Calculated results with some random noise added

| formula | symmetry | case | functional | remark | result |
|---|---|---|---|---|---|
| β-Si3N4 | - | C substituting for Si directly beside one Ti atom in place of a host Si atom | approximate HSE06 | - | location of ε(+1/0) above the valence band edge 0.98 eV |
| β-Ga2O3 | - | substitutional N on the O site next to Fe on the Ga sublattice | approximate HSE06 | the host may rearrange around Fe_Ga–N_O(+4); Fe_Ga–N_O(+4) may not be converged; Fe_Ga–N_O(+2) has rearranged away from the named sites; the host may rearrange around Fe_Ga–N_O(+2) | transition level for +4/+2 relative to the VBM 0.65 eV |
| baddeleyite (ZrO2) | - | nearest-neighbor pair of the oxygen vacancy and yttrium replacing a zirconium atom | approximate HSE06 | at or just beyond a band edge in HSE06 | E(-1/-2) − E_VBM 5.22 eV |
| C-type Sc2O3 | - | vacancy of Sc next to interstitial H | approximate HSE06 | the host may rearrange around v_Sc–H_i(+2); the host may rearrange around v_Sc–H_i(+1) | E(+2/+1) − E_VBM 0.53 eV |
| wurtzite AlN | P63mc | C on N's site next to O on N's site | approximate HSE06 | - | ε(+1/0) referenced to the valence band edge 1.4 eV |
| monoclinic HfO2 | P21/c | Ba on Hf's site next to interstitial Cu | approximate HSE06 | - | transition level above valence band (-1/-3) 5.17 eV |
| diamond cubic Si | - | B atom occupying a Si site next to a Se atom occupying a Si site | approximate HSE06 | at or just beyond a band edge in HSE06 | ε(0/-1) referenced to the valence band edge 1.44 eV |
| 4H-SiC | - | S at a C site beside O substituting for C | approximate HSE06 | O_C–S_C(+4) may not be converged | +4/+2 charge-state transition energy above the VBM 0.57 eV |
| zinc-blende ZnSe | - | complex of a V_Se vacancy and a missing zinc atom | approximate HSE06 | the host may rearrange around v_Se–v_Zn(+2) | +2/+1 thermodynamic level (from VBM) -0.15 eV |
| diamond (C) | - | substitutional Sn on the C site and the H_i defect side by side | approximate HSE06 | - | +1/0 level, VBM-referenced 3.12 eV |
| quartz (SiO2) | P3221 | complex of arsenic on the silicon site and a hydrogen interstitial | approximate HSE06 | - | energy of the 0/-2 transition above the valence band top 6.62 eV |
| bixbyite In2O3 | - | nearest-neighbor pair of Zn on the In site and Ga replacing an In atom | approximate HSE06 | the host may rearrange around Ga_In–Zn_In(+1) | transition level above valence band (+1/0) 1.03 eV |